Crystal; Space group; Method; Remark; ω_max(Γ) [1/cm]
hexagonal LiMnBO3; -; ML-HSE06; without LO-TO splitting; 1312
LiNbWO6; No. 146; ML-r2SCAN; without LO-TO splitting; 967
AcAs2SeClO3; No. 2; ML-r2SCAN; without LO-TO splitting; 694
Ga4Sb3P; No. 215; ML-r2SCAN+rVV10; without LO-TO splitting; 311
FrAlPo2; C2/c; ML-r2SCAN+rVV10; without LO-TO splitting; 337
BaI2; No. 166; ML-r2SCAN+rVV10; without LO-TO splitting; 115
NaZn(SO4)F; C2/c; ML-r2SCAN; without LO-TO splitting; 1159
Ra4MnTiO8; Cmmm; ML-r2SCAN+U; without LO-TO splitting; 629
ZnInTaF6; C2; ML-r2SCAN+U; without LO-TO splitting; 582
KNb4SbO13; No. 14; ML-HSEsol; without LO-TO splitting; 977
Rb8As2Te; No. 71; ML-r2SCAN+rVV10; without LO-TO splitting; 145
BaSrLi8As4; No. 166; ML-r2SCAN+rVV10; without LO-TO splitting; 416
Sc2Ti2SbAsO12; No. 194; ML-r2SCAN; without LO-TO splitting; 829
RaY2S4; No. 62; ML-r2SCAN+rVV10; without LO-TO splitting; 334
CuMg2GaTe4; No. 121; ML-r2SCAN; without LO-TO splitting; 264
Ag2BaGeS4; No. 82; ML-r2SCAN+rVV10; without LO-TO splitting; 384